Surrogate-model predictions

Task: estimate the ML-hybrid DFT (HSE06) result for In on Hf's site next to Nb on Hf's site in monoclinic HfO2 (P21/c).
Answer: binding energy (positive if they attract) (In_Hf(0) + Nb_Hf(+1) → In_Hf–Nb_Hf(+1)) 0.12 eV